## a-AsSbTe (atomic ratio As:Sb:Te = 46:4:50)
ML-r2SCAN+D3 results
remark: a learned potential made the glass
predicted Eg excluding tail states: 1.00 eV

## CsRbBeI4 (P21/m, No. 11)
ML-r2SCAN+rVV10 results
mh: 1.19 m_e

## MnAuSb (P4/nmm, No. 129)
ML-r2SCAN results
heat of formation: -0.15 eV per atom

## TiAl(101)–C-terminated WC(0001) interface
ML-r2SCAN+rVV10 results
remark: this method failed a lab check
interface separation energy: 6.34 J m⁻²

## Al6Ga2Ni13As (P4/mmm, No. 123), (101) surface plane
an ML model of the study of adsorption in HSE06 (starting from r2SCAN's structures) results
ΔE_ads(CO) at the HSE06 level: -1.76 eV

## La12Al2Te5O5 (C2, No. 5)
ML-r2SCAN+rVV10 results
heat of formation: -2.14 eV per atom

## Fm-3m SrF2(110) on R-3m KPrS2(10-14), fit 2
ML-r2SCAN+rVV10 with HSE06 band edges results
remark: 4f levels left out
valence band lineup (SrF2 measured from KPrS2): -4.57 eV

## AgVO3·H2O (Pnma, No. 62), Ag self-interstitial (Ag(i)), in the growth limit that most favours this defect
ML-r2SCAN+rVV10 with HSE06 band edges results
remark: further charges may be stable
defect formation energy with EF halfway between the VBM and CBM: 0.45 eV